Estimated by a model fitted to DFT

Task: estimate the ML-r2SCAN+rVV10 result for a magnesium silicon nitride (100)/BaAgSb(10-12) junction.
Answer: work of separation 1.39 J/m²

Task: estimate the ML-r2SCAN+rVV10 result for a HfIr3(111)/LaZn(110) junction.
Answer: work of separation 3.51 J/m²

Q: What does ML-r2SCAN+rVV10 give for a V3Sb(111)/nickel nitride (0001) junction?
A: The work of separation is 4.86 J/m².

Q: What does ML-r2SCAN+rVV10 give for a fcc cobalt(111)/tin dioxide (101) junction (remark: this method failed a lab check: work of separation)?
A: The work of separation is 2.35 J/m².

Q: What does ML-r2SCAN+rVV10 give for a cubic cadmium selenide (110)/lithium chloride (100) junction?
A: The work of separation is 0.21 J/m².

Task: estimate the ML-r2SCAN+rVV10 result for a sodium(110)/Sc3InN(110) junction.
Answer: work of separation 0.85 J/m²

Q: What does ML-r2SCAN+rVV10 give for Fd-3m MgCu2(111) on R-3c Al2O3(0001) (remark: this method failed a lab check: work of separation)?
A: The work of separation is 2.82 J/m².

Task: estimate the ML-r2SCAN+rVV10 result for an Ir4Si5(10-1)/dysprosium(0001) junction.
Answer: work of separation 3.86 J/m²